Machine-learning estimates, not calculations

ferroelectric orthorhombic HfO2, Li_Hf-Cu_i pair by ML-HSE06 => pair binding energy (Li_Hf(-2) + Cu_i(+2) → Li_Hf–Cu_i(0)) 2.56 eV